crystalline MoY on amorphous ZrO2
functional: ML-r2SCAN meta-GGA
remark: a learned potential made the glass
ideal work of separation with unrelaxed surfaces: 4.4 J/m²

amorphous Hf52Ta28Ni20 oxynitride with 13% N
functional: ML-r2SCAN+rVV10
remark: a learned potential made the glass
modulus of elasticity in tension: 136 GPa

amorphous Si47Cu46Hf7 oxide
functional: ML-r2SCAN+rVV10
remark: a learned potential made the glass
modulus of elasticity in tension: 70 GPa

defect chalcopyrite Al2HgTe4
functional: ML-r2SCAN and r2SCAN+rVV10
static dielectric constant ε0: 12

C8H14F3PS in #2
functional: ML-HSE06 hybrid DFT
electronic dielectric constant: 2.5

GaAuY4O in #63
functional: ML-r2SCAN meta-GGA
predicted bandgap energy: 0.0 eV

CoMn2B2(111) in #65
functional: ML-r2SCAN meta-GGA
vacuum work function: 4.8 eV

Ti3Hf/amorphous HfSiO4 gate stack
functional: ML-r2SCAN meta-GGA
remark: a learned potential made the glass
ideal work of separation with unrelaxed surfaces: 3.3 J/m²

VN(100)/CaPtO3(110) interface
functional: ML-r2SCAN+rVV10
remark: this method failed a lab check
W_sep: 2.6 J/m²

SnRuCa4(010) in #15
functional: ML-r2SCAN meta-GGA
surface energy γ: 0.6 J/m²

a-Se0.4Ge0.38As0.22
functional: an ML model of a learned potential
dens.: 4.6 g/cc

Ir(111)–Ti2N(101) interface
functional: ML-r2SCAN+rVV10
remark: this method failed a lab check
W_sep: 4.3 J/m²

Zn5Te4S in #156
functional: ML-DD-RSH-CAM with spin-orbit coupling
predicted bandgap energy: 1.4 eV

P4/mmm TiAl(001) on R-3m NaHF2(01-12)
functional: ML-r2SCAN+rVV10 with HSE06 band edges
remark: this method failed a lab check
n-type barrier height: 1.5 eV

Mg7CaLi8P8 in #216
functional: ML-r2SCAN meta-GGA
CBM effective mass: 0.5 m_e

a-Se0.59Ag0.3Hf0.06Sb0.05
functional: ML-r2SCAN+rVV10
remark: a learned potential made the glass
modulus of elasticity in tension: 33 GPa

Al4Ir5Ti in #123
functional: ML-r2SCAN meta-GGA
modulus of elasticity in shear: 133 GPa

a-Se0.51Sb0.33As0.16
functional: ML-r2SCAN+rVV10
remark: a learned potential made the glass
energy of formation: -0.1 eV atom⁻¹

Cd(10-10)–1L-GaTe interface
functional: ML-r2SCAN+rVV10
work of separation without relaxation: 0.3 J/m²

amorphous SiO2–HfO2 dielectric stack incorporating a layer of Ge–Pa–O with cation fractions of 75% Ge and 25% Pa
functional: ML-r2SCAN meta-GGA
remark: a learned potential made the glass; this method failed a lab check; the HfO2 is largely crystalline
threshold voltage shift: -0.13 V

BaLa2Zn4IrO10 in P21/c
functional: ML-HSE06 hybrid DFT
formation energy: -2.1 eV atom⁻¹

a-As0.52Ti0.48
functional: ML-r2SCAN+rVV10
remark: a learned potential made the glass
energy of formation: -0.8 eV atom⁻¹

amorphous silicon yttrium lanthanum oxynitride (Y/(Si+Y+La) = 0.24, La/(Si+Y+La) = 0.13, N/(N+O) = 0.36)
functional: ML-r2SCAN meta-GGA
remark: a learned potential made the glass
ΔEf: -2.5 eV atom⁻¹

AuRb3Cl6 in #71
functional: ML-r2SCAN+rVV10
CBM effective mass: 2.1 m_e